Machine-learning estimates, not calculations

Within surrogate r2SCAN+rVV10, P63/mmc PtSb(10-10) on Pm-3m BaZrO3(100) (remark: this method failed a lab check: work of separation) is found to have a work of separation of 0.72 J/m².

Within surrogate r2SCAN+rVV10, AlB2-type YbSi2 (10-11) deposited on fcc Ac (111) is found to have a work of separation of 1.89 J/m².

Within surrogate r2SCAN+rVV10, tetragonal Zr3Te (110) deposited on cubic SrZrO3 (110) (remark: this method failed a lab check: work of separation) is found to have a work of separation of 2.15 J/m².

MoSi2-type TaNi2 (001) deposited on orthorhombic NiSi (111) was studied in surrogate r2SCAN+rVV10, where its work of separation equals 4.15 J/m².

hexagonal LiO (0001) deposited on monoclinic MnPS3 (001) was studied in surrogate r2SCAN+rVV10, where its work of separation equals 0.45 J/m².

P21/m NbSe3(10-1) on I-42d AgInS2(101) was studied in surrogate r2SCAN+rVV10 (remark: this method failed a lab check: work of separation), where its work of separation equals 0.36 J/m².

zircon-type CaCrO4 (110) deposited on cuprite Cu2O (111) was studied in surrogate r2SCAN+rVV10, where its work of separation equals 1.12 J/m².

tetragonal Nb3Si (110) deposited on orthorhombic TiSi (110) was studied in surrogate r2SCAN+rVV10, where its work of separation equals 4.35 J/m².